Machine-learning estimates, not calculations

## P6/mmm BaAg5(11-21) on Fd-3m LuIr2(110)
ML-r2SCAN+rVV10 results
interface separation energy: 2.6 J/m2

## cubic Fe(110) on a hexagonal YGa₂(10-11) substrate
ML-r2SCAN+rVV10 results
interface separation energy: 3.2 J/m2

## Nb(110) on GeO2(0001) (quartz structure)
ML-r2SCAN+rVV10 results
remark: this method failed a lab check: a work of adhesion's change between two substrates
work of interfacial separation per unit area: 2.1 J/m2

## tetragonal Y₂BiO₂(001) on a hexagonal NiSb(10-10) substrate
ML-r2SCAN+rVV10 results
interface separation energy: 2.4 J/m2

## Pm-3m FeCo(110) on Pa-3 MgTe2(110)
ML-r2SCAN+rVV10 results
remark: this method failed a lab check: work of separation
interface separation energy: 1.8 J/m2

## cubic CsH(100) on a monoclinic InTaO₄(110) substrate
ML-r2SCAN+rVV10 results
interface separation energy: 1.1 J/m2

## tetragonal CuAl₂(110) on a C54 RuAl₂(001) substrate
ML-r2SCAN+rVV10 results
remark: this method failed a lab check: work of separation
interface separation energy: 3 J/m2

## tetragonal Sn(101) on an orthorhombic LaBO₃(011) substrate
ML-r2SCAN+rVV10 results
remark: this method failed a lab check: work of separation
interface separation energy: 0.5 J/m2

## Pm-3m TbZn(110) on C2/m TiO(20-1)
ML-r2SCAN+rVV10 results
interface separation energy: 2.3 J/m2

## tetragonal W₂B(101) on a bct In(101) substrate
ML-r2SCAN+rVV10 results
interface separation energy: 2.8 J/m2

## tetragonal Pd₄Se(100) on an orthorhombic Pd₃B(001) substrate
ML-r2SCAN+rVV10 results
interface separation energy: 3.3 J/m2

## Al(001) on TaN(001) (rock salt structure)
ML-r2SCAN+rVV10 results
remark: this method has passed no lab check, and failed one on pairs that react
work of interfacial separation per unit area: 2.1 J/m2

## Pm-3m VRh3(110) on Fm-3m CoSi2(110)
ML-r2SCAN+rVV10 results
interface separation energy: 4.9 J/m2

## orthorhombic PtSi(011) on an α-Ti₃SiC₂(0001) substrate
ML-r2SCAN+rVV10 results
interface separation energy: 4.1 J/m2

## tetragonal CdGeAs₂(101) on a rhombohedral GeTe(11-20) substrate
ML-r2SCAN+rVV10 results
interface separation energy: 0.5 J/m2

## P4/mmm TiAlN2(001) [rock salt (100)] on P-62m SrAs(10-10)
ML-r2SCAN+rVV10 results
remark: this method failed a lab check: work of separation
interface separation energy: 1.1 J/m2